{"formula": "Te2CrAl", "sg": "I4/mmm", "xc": "ML-r²SCAN", "wavelength of the reflectance dip [nm]": 589}